Estimates, from a fitted model

ML-estimated heat of formation [eV/atom]:
Bi4U is -0.24
U5Sn3 is -0.29
PaF5 (C2/m, #12) is -3.9
PuSe2O6 is -1.8
Th7MnGaFe3 is -0.21
PaCl3O is -2.6
PoAs is -0.03